Approximate values: calculated results with some random noise added.

Within approximate r²SCAN, the migration barrier in the (1 0 $\bar{1}$) plane for diffusion of titanium-site aluminum via titanium vacancies in anatase O$_{2}$Ti (net charge -5) (remark: The guest and the vacancy have formal charges of one sign, so they may repel, and be kept together only by the definition) comes to 2.7 eV.
The conduction band offset (In$_{0.375}$Ga$_{0.625}$As$_{0.8125}$Sb$_{0.1875}$ relative to Cd$_{0.25}$Mg$_{0.75}$S$_{0.3125}$Se$_{0.6875}$) that approximate HSE06 + SOC assigns to Cd0.25Mg0.75S0.3125Se0.6875/In0.375Ga0.625As0.8125Sb0.1875 on InP(110) (remark: this method failed a lab check: barrier for electrons) is -0.47 eV.
Result for B in place of Ga or In at the interface of In0.25Ga0.75As on GaAs(001) (1.56×10¹⁴ per cm²), approximate HSE level, partition energy in In$_{0.25}$Ga$_{0.75}$As relative to GaAs: about -0.20 eV.
If approximate HSE is used for interstitial H at the GaAs/Ge(001) interface (1.55×10¹⁴ per cm²) (remark: another sort of site lies lower), the resulting E(solute at interface) − E(solute in bulk GaAs) is about -0.4 eV.
Our approximate LDA (VASP, on a learned potential's structure) estimate of the grain boundary segregation energy per defect for a Σ = 13 (134) copper grain boundary with S in place of the tightly packed Cu atom is about -1.26 eV.
The predicted peak energy of the highest guest-atom jump for diffusion of oxygen-site chlorine via oxygen vacancies in wurtzite BeO (triply positive) (remark: The guest and the vacancy have formal charges of one sign, so they may repel, and be kept together only by the definition), using approximate HSE, is 1.1 eV.
Within the approximate r²SCAN approximation, the lowest energy found relative to the nearest-neighbour configuration for defects 4.33 Å apart in charge state +2 for substitutional fluorine on the oxygen site neighboring substitutional fluorine on the oxygen site in bixbyite In$_{2}$O$_{3}$ (Ia$\bar{3}$) takes the value about 0.02 eV.
The E(0/-1) - E$_{VBM}$ obtained with approximate HSE for substitutional calcium on the aluminum site neighboring substitutional calcium on the aluminum site in α-Al$_{2}$O$_{3}$ is about 1.70 eV.
Note on Ga in place of Ge or Si at the interface of Si0.5Ge0.5 on Ge(001) (1.55×10¹⁴ per cm²) (remark: the alloy is an ordered stand-in): E(solute at interface) − E(solute in bulk Si$_{0.5}$Ge$_{0.5}$) with approximate HSE is about -0.19 eV.
For magnesium hopping between interstitial positions in bixbyite O$_{3}$Sc$_{2}$ (doubly positive) (remark: 1 of the search's elastic bands or relaxations gave no result, which could hide a lower path), the approximate r²SCAN migration barrier in all three dimensions is about 1.05 eV.
For the valence band offset (HfO$_{2}$ relative to CaMg$_{2}$As$_{2}$) of monoclinic HfO$_{2}$(10$\bar{1}$)/trigonal CaMg$_{2}$As$_{2}$(10$\bar{1}$1), approximate r2SCAN+rVV10 with HSE06 band edges yields about -2.80 eV.
For the dopant segregation energy (interface minus Ge bulk) for Sn substituting for Ge at the interface between GaAs and the Ge(110) substrate (1.46×10¹⁴ per cm²), the approximate r²SCAN value is -0.1 eV.
Q: What is the approximate r²SCAN E(solute at interface) − E(solute in bulk GaAs) for Se in place of As or P at the interface of In0.5Ga0.5P on GaAs(001) (1.56×10¹⁴ per cm²)? A: -0.15 eV.
Estimated ideal work of separation for monoclinic As$_{2}$S$_{3}$(010) on cubic Cs$_{2}$PbCl$_{6}$(110) (approximate r2SCAN+rVV10): about 0.39 J/m2.
